{"formula": "ordered Mg₀.₈Zn₀.₂Rh₃", "sg": "P4/mmm", "xc": "ML-r2SCAN", "unscreened Drude plasma energy [eV]": 5.1}